Estimated by a model fitted to DFT

| Compound | Functional | Remark | Work of separation [J/m²] |
|---|---|---|---|
| I4/mmm Y2BiO2(001) grown on I41/amd TaBO4(110) | estimated r2SCAN+rVV10 | this method failed a lab check: work of separation | 2.1 |